Machine-learning estimates, not calculations

Compound & Theory & Remark & Work of separation [J m⁻²] \\
\hline
Fm-3m ZrC(100) on R-3m Bi(01-12) & ML-predicted r²SCAN+rVV10 & - & 1.45 \\
I4/mcm V5Si3(110) on Fm-3m TiN(100) & ML-predicted r²SCAN+rVV10 & - & 2.69 \\
P63/mmc NbSe2(0001) on P63/mmc Dy(10-10) & ML-predicted r²SCAN+rVV10 & - & 2.39 \\
TiAl-terminated Ti3AlN (001) (antiperovskite type)/NiAl (110) interface & ML-predicted r²SCAN+rVV10 & this method has passed no lab check, and failed one on pairs that react & 3.01 \\